Estimated by a model fitted to DFT

crystal & functional & work of separation [J/m2] \\
\hline
MgAl₂O₄ (110)/NaBr (110) interface & ML-predicted r2SCAN+rVV10 & 0.74 \\